Surrogate-model predictions

monoclinic HfO2 in P21/c, interstitial Cu in the first coordination shell of Ta occupying one Hf site by estimated HSE06 => binding energy of the -2 complex 0.28 eV